Learned estimates of DFT results.

ML-r2SCAN meta-GGA run on GaZn2AgS4 (space group P1, triclinic) finished: isotopically pure average lattice thermal conductivity at room temperature (r2SCAN, BTE) = 3.8 W m-1 K-1
ML-r2SCAN+rVV10 run on Rh5RbS8 (space group C2/m, monoclinic) finished: isotopically pure average lattice thermal conductivity at room temperature (r2SCAN, BTE) = 3.17 W m-1 K-1